Estimates for ideal, clean interfaces

Nb2Se(001) with a SmRh(110) overlayer / estimated r²SCAN+rVV10 / work of separation per unit area 1.93 J m⁻²
KCuO2(010) with a Ba2PbO4(001) overlayer / estimated r²SCAN+rVV10 / work of separation per unit area 0.58 J m⁻²
Ni2Si(001) with a CoGa(110) overlayer / estimated r²SCAN+rVV10 / work of separation per unit area 3.14 J m⁻²
RbLaS2(10-11) with a LiGa(111) overlayer / estimated r²SCAN+rVV10 (remark: this method failed a lab check: work of separation) / work of separation per unit area 0.55 J m⁻²
Pm-3m Ba3SnO(100) on Pnma SrNbO3(101) / estimated r²SCAN+rVV10 / work of separation per unit area 2.25 J m⁻²
LiCoO2(10-14) with a SiGe(110) overlayer / estimated r²SCAN+rVV10 / work of separation per unit area 1.35 J m⁻²
Pm-3m YZn(100) on Pnma SrHfO3(101) / estimated r²SCAN+rVV10 (remark: this method failed a lab check: work of separation) / work of separation per unit area 1.58 J m⁻²
ZrAl3(001) with a MnPt(101) overlayer / estimated r²SCAN+rVV10 / work of separation per unit area 3.45 J m⁻²
P63/mmc WS2(0001) on R-3 MgPdF6(0001) / estimated r²SCAN+rVV10 / work of separation per unit area 0.37 J m⁻²
Bi(0001) on Si3N4(10−10) (α-silicon nitride structure) / estimated r²SCAN+rVV10 (remark: this method failed its lab check) / interface separation energy 0.66 J m⁻²
Fe(110) deposited on TaN-ended ε-TaN-structured TaN(11−21) / estimated r²SCAN+rVV10 (remark: this method has passed no lab check, and failed one on pairs that react) / interface separation energy 3.46 J m⁻²
V2MoO8(010) with a Bi2In4S9(001) overlayer / estimated r²SCAN+rVV10 / work of separation per unit area 0.94 J m⁻²
Ti5Al2C3(0001) with a SrSn2As2(0001) overlayer / estimated r²SCAN+rVV10 / work of separation per unit area 1.99 J m⁻²
SrGa2Te4(110) with a Bi(0001) overlayer / estimated r²SCAN+rVV10 (remark: this method failed a lab check: work of separation) / work of separation per unit area 0.31 J m⁻²
Fd-3m PrMg2(111) on Pm-3m NdZn(100) / estimated r²SCAN+rVV10 / work of separation per unit area 2.12 J m⁻²
Sr(10-11) with a V(100) overlayer / estimated r²SCAN+rVV10 / work of separation per unit area 1.47 J m⁻²
PtAl(110) with a Re(10-10) overlayer / estimated r²SCAN+rVV10 / work of separation per unit area 3.74 J m⁻²
TaTe4(100) with a cubic TaN(100) overlayer / estimated r²SCAN+rVV10 / work of separation per unit area 1.04 J m⁻²
NbIr3(110) with a NdSe(100) overlayer / estimated r²SCAN+rVV10 / work of separation per unit area 2.96 J m⁻²
AlSb(110) with an Ir4Si5(100) overlayer / estimated r²SCAN+rVV10 (remark: this method failed a lab check: work of separation) / work of separation per unit area 1.39 J m⁻²
Cu2O(110) with a W2B(211) overlayer / estimated r²SCAN+rVV10 (remark: this method failed a lab check: work of separation) / work of separation per unit area 2.99 J m⁻²
CuAl(001) with an Ir3Ge7(100) overlayer / estimated r²SCAN+rVV10 / work of separation per unit area 2.75 J m⁻²
ZrTe(11-20) with a V3Si(100) overlayer / estimated r²SCAN+rVV10 / work of separation per unit area 2.38 J m⁻²
P-3m1 Sc2C(01-11) on Pmn21 Te2SO7(010) / estimated r²SCAN+rVV10 (remark: this method failed a lab check: work of separation) / work of separation per unit area 1.35 J m⁻²